These calculated values have been blurred a little, so none is exact

| crystal | symmetry | case | functional | remark | pairing energy (positive means attraction) for F_O[+1] + Mg_Hf[0] ⇌ (F_O-Mg_Hf)[+1] [eV] |
|---|---|---|---|---|---|
| monoclinic HfO2 | P2_1/c, no. 14 | F_O-Mg_Hf pair | approximate HSE06 | the host may rearrange around F_O–Mg_Hf(+1) | 0.39 |